Estimates for ideal, clean interfaces

crystal, functional, remark, result
Ga(010) coating on CrB-type NbB(111), ML-r2SCAN+rVV10, "this method has passed no lab check, and failed one on pairs that react", separation work 2.92 J/m²
Bi2O2Se(101) (I4/mmm) covered by YCuO2(10-10) (P63/mmc), ML-r2SCAN+rVV10, -, ideal work of separation (W_sep) 0.53 J/m²
Pt(111) coating on rock salt-type TiC(001), ML-r2SCAN+rVV10, "this method has passed no lab check, and failed one on pairs that react", separation work 3.23 J/m²
P6/mmm ZrB2(11-20) on Pm-3m LaCd(110), ML-r2SCAN+rVV10, -, ideal work of separation (W_sep) 2.76 J/m²
SrZnF4(112) (I41/a) covered by CaIn2P2(0001) (P63/mmc), ML-r2SCAN+rVV10, -, ideal work of separation (W_sep) 0.98 J/m²
I4/mmm Pt2Si(100) on P42/ncm AuBr(001), ML-r2SCAN+rVV10, this method failed a lab check: work of separation, ideal work of separation (W_sep) 0.52 J/m²
As2Te3(100) (C2/m) covered by ZrTe2(0001) (P-3m1), ML-r2SCAN+rVV10, this method failed a lab check: work of separation, ideal work of separation (W_sep) 0.22 J/m²
SrCu2O2(101) (I41/amd) covered by Pm(0001) (P63/mmc), ML-r2SCAN+rVV10, this method failed a lab check: work of separation, ideal work of separation (W_sep) 1.8 J/m²
ZrGe(001) (Pnma) covered by WC(10-10) (P-6m2), ML-r2SCAN+rVV10, -, ideal work of separation (W_sep) 2.85 J/m²
P41212 TeO2(101) on Pnma BaCl2(100), ML-r2SCAN+rVV10, -, ideal work of separation (W_sep) 0.6 J/m²
Cmcm ZrSi2(010) on Fm-3m Co(100), ML-r2SCAN+rVV10, -, ideal work of separation (W_sep) 4.94 J/m²
Sr2GeSe4(010) (Ama2) covered by Bi2Ir2O7(110) (Fd-3m), ML-r2SCAN+rVV10, this method failed a lab check: work of separation, ideal work of separation (W_sep) 1.16 J/m²
TbHg(111) (Pm-3m) covered by NdCd(111) (Pm-3m), ML-r2SCAN+rVV10, -, ideal work of separation (W_sep) 2.89 J/m²
Sr2Ru3O10(10-1) (C2/m) covered by TiIr3(100) (Pm-3m), ML-r2SCAN+rVV10, -, ideal work of separation (W_sep) 4.92 J/m²
CrB4(101) (Pnnm) covered by LaPt2(110) (Fd-3m), ML-r2SCAN+rVV10, -, ideal work of separation (W_sep) 2.94 J/m²
Fm-3m Pt(100) on P63/mmc Ta4AlC3(0001), ML-r2SCAN+rVV10, -, ideal work of separation (W_sep) 6.64 J/m²